- Ga2Si3Sn4Ru2 [Amm2, No. 38]: ML-r2SCAN shear modulus 56 GPa
- K4CrO4 [P-1, No. 2]: ML-HSE06 electronic permittivity 2.77
- NiPdZn2 [P4/mmm, No. 123]: ML-r2SCAN formation energy -0.41 eV per atom
- Cs2Mg3SnP4 [Cm], (010) surface: ML-r2SCAN+rVV10 ionization potential 3.46 eV